Estimates for ideal, clean interfaces

- film of hexagonal Ru(101̄0) on B2 TiTc(110): ML-estimated r2SCAN+rVV10 ideal work of separation (W_sep) 5.69 J m⁻²
- Pnnm CrB4(001) on Im-3m Li(110): ML-estimated r2SCAN+rVV10 ideal work of separation (W_sep) 2.54 J m⁻²
- film of hexagonal Co(101̄0) on orthorhombic V₂B₃(111): ML-estimated r2SCAN+rVV10 ideal work of separation (W_sep) 3.95 J m⁻²
- film of tetragonal ZnSnAs₂(110) on cubic Ag₃PO₄(110): ML-estimated r2SCAN+rVV10 ideal work of separation (W_sep) 1.05 J m⁻²
- Pnma SnS(100) on P-1 Bi4O7(100): ML-estimated r2SCAN+rVV10 ideal work of separation (W_sep) 0.61 J m⁻²
- P-3m1 PtTe2(0001) on P63/mmc NiSb(10-11): ML-estimated r2SCAN+rVV10 ideal work of separation (W_sep) 1.29 J m⁻²
- film of monoclinic CaGa₄O₇(100) on trigonal SrSb₂O₆(112̄0): ML-estimated r2SCAN+rVV10 ideal work of separation (W_sep) 1.79 J m⁻²
- R-3m RbPrSe2(10-11) on I-42d CdSiAs2(110): ML-estimated r2SCAN+rVV10 ideal work of separation (W_sep) 0.32 J m⁻²